Predictions of a model fitted to DFT for real and hypothetical materials.

We ran ML-DD-r2SCANH with spin-orbit coupling on triclinic In₅Hg₄KSe₆S₆ in P1, No. 1 and found that its energy by which the lowest direct gap exceeds the band gap with the DD-r2SCANH functional is 0.000 eV.

When orthorhombic intermetallic Ag₄Pt in Immm, No. 71 is calculated with ML-r²SCAN, the plasma frequency along the direction where it is lowest is 6.53 eV.

When YZn5Si in R3m is calculated with ML-r²SCAN, the ρλ along the worst axis is 20.9 ×10⁻¹⁶ Ω m².

When rhombohedral Mg₆CaSrTe₄S₄ in R3m, No. 160 is calculated with ML-r2SCAN shifted to the HSE06 gap, the refractive index at 589 nm (E ⊥ c) is 2.30.

When a cubic Nb₃Sn(110) contact on hexagonal CdSe(10-10) is calculated with ML-r2SCAN+rVV10 with HSE06 band edges (remark: this method failed a lab check), the Schottky barrier to the valence band is 1.51 eV.

When monoclinic C₇F₅N₃O in P2₁/c, No. 14 is calculated with ML-r2SCAN+SOC, the CB spin splitting is 0.0 meV.

We ran ML-r2SCAN+rVV10 with HSE06 band edges on a silicon-site vacancy (V(Si)) in tetragonal Al₂CaSiS₆ in P4/ncc, No. 130 (remark: further charges may be stable) and found that its (0/1-) level's depth below the conduction band minimum is 1.98 eV.

When monoclinic Sn₂Sc₆Te₃Se in C2/m, No. 12 is calculated with ML-HSE06, the bandgap calculated with spin–orbit coupling (SOC) is 0.00 eV.

When tetragonal Ir₄TcV₄Al₂Nb₂ in I-4m2, No. 119 is calculated with ML-r²SCAN, the spectral width of the indefinite-permittivity range is 0.000 eV.

When an antimony-site vacancy (V(Sb)) in monoclinic Mg₂Si₂SbP₃ in C2, No. 5 (in the growth that favours it most) is calculated with ML-r2SCAN with HSE06 band edges (remark: further charges may be stable), the E_form at the VBM (q = 0) is 2.73 eV.

We ran ML-r2SCAN+rVV10 on amorphous (Ta₂O₅)₀.₃₁₆(BaO)₀.₃₄₂(TiO₂)₀.₂₃₇(ZrO₂)₀.₁₀₅ (remark: a learned potential made the glass) and found that its mean coordination of the cations is 6.36.

When a neutral Sn vacancy in Sn2W(CN)8 in I4/mcm (Sn-rich) is calculated with ML-r²SCAN, the defect formation energy (no ionic relaxation) is 4.18 eV.